Machine-learning estimates, not calculations

Sn(101)/ZrS<sub>2</sub>(0001) junction by surrogate r²SCAN+rVV10 (remark: this method failed a lab check: work of separation) => work of separation 0.48 J/m²
C2 Ni5Ge3(100) on P4/mcc NbTe4(100) by surrogate r²SCAN+rVV10 => work of separation 1.84 J/m²
Ti<sub>2</sub>O(01-11)/NdMg<sub>2</sub>(110) junction by surrogate r²SCAN+rVV10 => work of separation 2.09 J/m²
NdHg(110)/Ta<sub>3</sub>N<sub>5</sub>(001) junction by surrogate r²SCAN+rVV10 (remark: this method failed a lab check: work of separation) => work of separation 2.58 J/m²
TmTl(111)/Ta<sub>5</sub>N<sub>6</sub>(0001) junction by surrogate r²SCAN+rVV10 => work of separation 3.2 J/m²
P4/nmm ZrS(001) on P6/mmm ZrB2(11-20) by surrogate r²SCAN+rVV10 => work of separation 2.4 J/m²
TaB(010)/Sr<sub>2</sub>NBr(0001) junction by surrogate r²SCAN+rVV10 (remark: this method failed a lab check: work of separation) => work of separation 0.91 J/m²
P6/mmm NbAu2(10-10) on Fm-3m NaI(110) by surrogate r²SCAN+rVV10 (remark: this method failed a lab check: work of separation) => work of separation 1.08 J/m²
NdPt<sub>2</sub>(100)/SrRuO<sub>3</sub>(010) junction by surrogate r²SCAN+rVV10 => work of separation 4.68 J/m²
HoAs(100)/ZrAl<sub>3</sub>(001) junction by surrogate r²SCAN+rVV10 => work of separation 1.86 J/m²
Pm-3m LiTl(110) on I-42d CuAlTe2(110) by surrogate r²SCAN+rVV10 (remark: this method failed a lab check: work of separation) => work of separation 0.75 J/m²
I4/mmm WSi2(001) on Fm-3m BaF2(111) by surrogate r²SCAN+rVV10 (remark: this method failed a lab check: work of separation) => work of separation 0.75 J/m²
LaZn(110)/tetragonal ZrO<sub>2</sub>(001) junction by surrogate r²SCAN+rVV10 (remark: this method failed a lab check: work of separation) => work of separation 1.63 J/m²
Zr<sub>3</sub>Ge(100)/Rb<sub>2</sub>Se<sub>3</sub>(010) junction by surrogate r²SCAN+rVV10 (remark: this method failed a lab check: work of separation) => work of separation 2.06 J/m²
Rh(111)/TaN(001) (rock salt type) interface by surrogate r²SCAN+rVV10 (remark: this method has passed no lab check, and failed one on pairs that react) => work of separation 4.59 J/m²
Pt<sub>2</sub>B(10-10)/Al<sub>4</sub>C<sub>3</sub>(0001) junction by surrogate r²SCAN+rVV10 (remark: this method failed a lab check: work of separation) => work of separation 2.43 J/m²